Machine-learning estimates, not calculations

hexagonal NbB₂(10-11) grown on hexagonal FeSn(10-10) by estimated r²SCAN+rVV10 => work of separation 2.27 J m-2
hexagonal MoP(0001) grown on rhombohedral Te₄O₉(0001) by estimated r²SCAN+rVV10 (remark: this method failed a lab check: work of separation) => work of separation 2.41 J m-2
cubic NiAl(111) grown on cubic VN(100) by estimated r²SCAN+rVV10 => work of separation 2.3 J m-2
Fd-3m Si(111) on P-1 Bi4O7(010) by estimated r²SCAN+rVV10 => work of separation 2.2 J m-2
tetragonal Pt₂Si(112) grown on trigonal CaMg₂As₂(10-11) by estimated r²SCAN+rVV10 (remark: this method failed a lab check: work of separation) => work of separation 1.38 J m-2
tetragonal Co₂B(101) grown on face-centered cubic Ac(100) by estimated r²SCAN+rVV10 => work of separation 3.37 J m-2
R-3m B(10-11) on R-3c InF3(0001) by estimated r²SCAN+rVV10 => work of separation 2.04 J m-2
Pm-3m KZnF3(110) on P42/mnm SnO2(110) by estimated r²SCAN+rVV10 => work of separation 1.37 J m-2
cubic Nb₃Ge(100) grown on SiC(110) (F-43m) by estimated r²SCAN+rVV10 (remark: this method failed a lab check: work of separation) => work of separation 3.65 J m-2
Fm-3m NdS(100) on F-43m HfPdSn(100) by estimated r²SCAN+rVV10 (remark: this method failed a lab check: work of separation) => work of separation 1.44 J m-2
fluorite-type PtIn₂(111) grown on α-Ti₃AlC₂(0001) by estimated r²SCAN+rVV10 => work of separation 2.92 J m-2
P4/mmm SrNb4O6(001) on Pm-3m TmMg(100) by estimated r²SCAN+rVV10 => work of separation 2.39 J m-2
Rh(111) on WSi2(110) (molybdenum disilicide structure) by estimated r²SCAN+rVV10 (remark: this method has passed no lab check, and failed one on pairs that react) => work of separation 4.92 J m-2
cubic CoAl(110) grown on tetragonal Ti₅Se₄(100) by estimated r²SCAN+rVV10 => work of separation 1.45 J m-2
hexagonal Cr₂AlC(0001) grown on tetragonal FeNi(101) by estimated r²SCAN+rVV10 => work of separation 5.33 J m-2
delafossite PtCoO₂(0001) grown on tetragonal AgGaS₂(103) by estimated r²SCAN+rVV10 (remark: this method failed a lab check: work of separation) => work of separation 3.39 J m-2
PbFCl-type NdSF(001) grown on trigonal Sm₂O₂Se(01-11) by estimated r²SCAN+rVV10 => work of separation 0.87 J m-2
tetragonal BiOCl(001) grown on orthorhombic Bi₂SiO₅(110) by estimated r²SCAN+rVV10 => work of separation 0.22 J m-2
RuAl(110) on Ta-ended TaN(10−12) (tungsten carbide structure) by estimated r²SCAN+rVV10 (remark: this method has passed no lab check, and failed one on pairs that react) => work of separation 4.17 J m-2
NaCl-type TbAs(100) grown on hexagonal NbN(10-10) by estimated r²SCAN+rVV10 => work of separation 1.35 J m-2
Pm-3m LaPb3(100) on Pm-3m HoHg(100) by estimated r²SCAN+rVV10 => work of separation 2.12 J m-2
hexagonal MgB₂(10-11) grown on tetragonal AuI(001) by estimated r²SCAN+rVV10 (remark: this method failed a lab check: work of separation) => work of separation 0.44 J m-2
I4/mcm V5Si3(110) on Pnma Cr3C(010) by estimated r²SCAN+rVV10 => work of separation 5.61 J m-2
La(111) on Mo2N(100) (anti-anatase structure) by estimated r²SCAN+rVV10 (remark: this method has passed no lab check, and failed one on pairs that react) => work of separation 2.56 J m-2
D8m V₅Si₃(100) grown on cubic NbN(100) by estimated r²SCAN+rVV10 => work of separation 3.13 J m-2
P-6m2 MoP(10-11) on Pna21 ZnGeN2(100) by estimated r²SCAN+rVV10 (remark: this method failed a lab check: work of separation) => work of separation 2.57 J m-2
tetragonal Hf₃Si₂(110) grown on orthorhombic TiSi(001) by estimated r²SCAN+rVV10 => work of separation 3.73 J m-2
rhombohedral NaYS₂(0001) grown on hexagonal MoTe₂(0001) by estimated r²SCAN+rVV10 => work of separation 0.27 J m-2
face-centered cubic Pt(110) grown on cubic NiMnSb(110) by estimated r²SCAN+rVV10 => work of separation 3.86 J m-2
cubic Si(110) grown on tetragonal BaMoO₄(001) by estimated r²SCAN+rVV10 => work of separation 1.04 J m-2
TiB(210)–Os(0001) interface by estimated r²SCAN+rVV10 (remark: this method has passed no lab check, and failed one on pairs that react) => work of separation 5.82 J m-2
NiAs-type RhTe(10-10) grown on orthorhombic LaFeO₃(100) by estimated r²SCAN+rVV10 (remark: this method failed a lab check: work of separation) => work of separation 0.47 J m-2